Rough figures, taken from calculations and perturbed at random

Q: What does approximate r2SCAN give for interstitial hafnium diffusion in GaP (space group F-43m) (zinc-blende, charge 0, unpaired electrons: 2)?
A: The activation energy for migration (in all three dimensions) is 1.41 eV.

Q: What does approximate HSE06 give for the C_Ga-C_Ga pair in wurtzite GaN (space group P63mc)?
A: The binding energy of the 0 complex is 1.89 eV.